Machine-learning estimates, not calculations

1. Zr2Ni(101) [I4/mcm] covered by MoSi2(001) [I4/mmm]: ML-r2SCAN+rVV10 work of separation 4.23 J/m²
2. Cu2HgSiTe4(110) [I-42m] covered by MnPt(110) [P4/mmm]: ML-r2SCAN+rVV10 (remark: this method failed a lab check: work of separation) work of separation 1.65 J/m²
3. Zr2Si(101) [I4/mcm] covered by Pd2Ge(10-10) [P-62m]: ML-r2SCAN+rVV10 work of separation 3.5 J/m²
4. Fm-3m LaMg3(111) on Pm-3m RbCaF3(110): ML-r2SCAN+rVV10 (remark: this method failed a lab check: work of separation) work of separation 0.73 J/m²
5. TaB(010) [Cmcm] covered by TaSe3(10-1) [P2_1/m]: ML-r2SCAN+rVV10 work of separation 2.53 J/m²
6. SrNbO3(010) [Pnma] covered by LaNi2(100) [Fd-3m]: ML-r2SCAN+rVV10 work of separation 2.18 J/m²
7. SiSe2(010) [Ibam] covered by TiGa3(001) [I4/mmm]: ML-r2SCAN+rVV10 (remark: this method failed a lab check: work of separation) work of separation 0.82 J/m²
8. Pr2O3(0001) [P-3m1] covered by BiOCl(001) [P4/nmm]: ML-r2SCAN+rVV10 work of separation 0.49 J/m²
9. Sb(0001) in contact with MoN-terminated MoN(11−20) (δ-MoN structure): ML-r2SCAN+rVV10 (remark: this method has passed no lab check, and failed one on pairs that react) work of separation 1.31 J/m²
10. P63/mmc AgAlO2(10-10) on Immm RbO(001): ML-r2SCAN+rVV10 work of separation 0.43 J/m²
11. RbF(100) [Fm-3m] covered by ThNiSn(110) [F-43m]: ML-r2SCAN+rVV10 work of separation 0.78 J/m²
12. MgF2(100) [P4_2/mnm] covered by HfS2(0001) [P-3m1]: ML-r2SCAN+rVV10 work of separation 0.22 J/m²